Estimated by a model fitted to DFT

Within ML-HSE06, Cu on Zn's site next to Mn on Zn's site in ZnTe [F-43m] is found to have a binding energy Eb (> 0 is attractive) for neutral pair from neutral constituents of 0.27 eV.